Machine-learning estimates, not calculations

Formula, Space group, Case, Theory, Binding energy (Fermi level at the valence band's top) [eV]
wurtzite GaN, P63mc, Br on N's site next to interstitial Ga, ML-estimated HSE06, -2.12